Estimates for ideal, clean interfaces

With estimated r²SCAN+rVV10, we obtain for a Ge4As2Te7(0001) [R-3m]/SbI3(0001) [R-3] junction a work of separation of 0.27 J/m2.
With estimated r²SCAN+rVV10, we obtain for a TbZn(111) [Pm-3m]/ZrB2(0001) [P6/mmm] junction a work of separation of 3.9 J/m2.
Calculations on Y(0001) in contact with MoN(10−11) (δ-MoN structure) with estimated r²SCAN+rVV10 (remark: this method has passed no lab check, and failed one on pairs that react) yield a work of separation of 3.55 J/m2.
With estimated r²SCAN+rVV10, we obtain for a PrCd(110) [Pm-3m]/Dy2O3(110) [Ia-3] junction (remark: this method failed a lab check: work of separation) a work of separation of 1.77 J/m2.
Calculations on a Pd3Te2(010) [Cmcm]/Mg3Sb2(0001) [P-3m1] junction with estimated r²SCAN+rVV10 (remark: this method failed a lab check: work of separation) yield a work of separation of 1.45 J/m2.
With estimated r²SCAN+rVV10, we obtain for a CuAl2(211) [I4/mcm]/CsPbCl3(100) [Pm-3m] junction (remark: this method failed a lab check: work of separation) a work of separation of 0.64 J/m2.
Calculations on a TaSe3(10-2) [P21/m]/Ta2Se3(10-1) [P21/m] junction with estimated r²SCAN+rVV10 yield a work of separation of 0.45 J/m2.
With estimated r²SCAN+rVV10, we obtain for R-3 CaSnO3(01-12) on P-1 Nb2Se9(001) a work of separation of 0.98 J/m2.
Calculations on a TiTe2(0001) [P-3m1]/ZnPdF6(12-32) [R-3] junction with estimated r²SCAN+rVV10 (remark: this method failed a lab check: work of separation) yield a work of separation of 0.48 J/m2.
With estimated r²SCAN+rVV10, we obtain for a LaZn(110) [Pm-3m]/Sr(0001) [P63/mmc] junction a work of separation of 1.13 J/m2.
Calculations on Pt3Sn(111) in contact with Li2SiO3(100) (lithium metasilicate structure) with estimated r²SCAN+rVV10 (remark: this method failed a lab check: a work of adhesion's change between two substrates) yield a work of separation of 0.58 J/m2.
Calculations on an YAlO3(100) [Pnma]/GdNbO4(010) [C2/c] junction with estimated r²SCAN+rVV10 yield a work of separation of 1.31 J/m2.